Estimates, from a fitted model

ML-estimated band-gap energy [electron volts]
Ba2TbInTe5 = 1.34
Al0.15Te0.85 = 0.48
Na2Nb4S2O15 = 3.45
Ba2As0.8Bi1.2Se5 = 1.09
FeGd3O6 = 3.29
K2Ce(PS4)2 = 2.36
La0.6Y0.4As2 = 0.48
TlBi5Se8 = 0.39
Pb0.74Ge0.26Se = 0.34
Na2SiAs2 = 1.56
Sr3Sb0.54P1.46S8 = 2.83
NaCl0.02Br0.98 [Fm-3m] = 6.99
Li2TiWO6 = 3.46
Ba3Fe2O5I2 = 1.89
Bi2Ni0.8Co0.2MnO6 = 1.58
LiGa(SiSe3)2 = 2.88
Cs2RuO3 = 0.85
LiON0.01H0.99 = 6.20
SrBi2O4 [Pnma, #62] = 3.05
FeCuSeO = 0.50
Na0.18Rb0.82AsSe2 = 1.85
LiCsSe [P4/nmm, #129] = 3.19
Ga0.68In0.32As0.24Sb0.76 = 0.48
CaIr0.85Ru0.15O3 = 0.27
KCe2CuSe4 = 1.56
NaIn2AsSe2 = 1.59
Ca3Ti1.5C0.5Si3O12 = 4.27
Ga0.04B0.96N = 5.66
LiY6Sc3Se2O18 = 4.54
Li2O10W3 = 3.66
Y2Zn2SiS7 = 3.13
CsN7Ta4 = 1.59